Learned estimates of DFT results for materials that may not exist.

ML-r2SCAN predicts that SnCu2Ca5 (I4/mcm, no. 140) has a bulk elastic modulus of 33.9 GPa.
ML-r2SCAN predicts that CdHfTe5 (P6_3/m, no. 176) has a bulk elastic modulus of 20.2 GPa.
ML-r2SCAN gives Be3Zn2CdTe6 (Cmm2, no. 35) a bulk elastic modulus of 52 GPa.
ML-r2SCAN+rVV10 predicts that Tl2In3Po5Os2 (P-3m1, no. 164) has a bulk elastic modulus of 34.6 GPa.
ML-r2SCAN predicts that Al3In5N8 (P-4, no. 81) has a bulk elastic modulus of 164 GPa.
ML-r2SCAN+rVV10 gives Ni2Li15SrGe5 (R-3m, no. 166) a bulk elastic modulus of 42.4 GPa.
ML-r2SCAN predicts that TmHg (Pm-3m) has a bulk elastic modulus of 79 GPa.
ML-LDA gives W4TaC5 (P6_3/mmc, no. 194) a bulk elastic modulus of 367 GPa.
ML-r2SCAN+rVV10 predicts that RuBi2O5 (P2_1/c, no. 14) has a bulk elastic modulus of 72 GPa.
ML-r2SCAN predicts that Mn2ZnPd2Au2 (P-62m) has a bulk elastic modulus of 136 GPa.
ML-r2SCAN gives IrZn6As (Pm-3, no. 200) a bulk elastic modulus of 113 GPa.
ML-r2SCAN gives Cu2Al2NbHf2Ca (Pnma, no. 62) a bulk elastic modulus of 96 GPa.